Machine-learning estimates, not calculations

| Formula | System | Theory | Migration barrier [eV] |
|---|---|---|---|
| tetragonal ZrO2 | Cr in interstitial configuration carrying total charge +2 | ML-estimated HSE06 | 2.31 |
| Y2O3 | B interstitial [+3], bixbyite | ML-r2SCAN | 2 |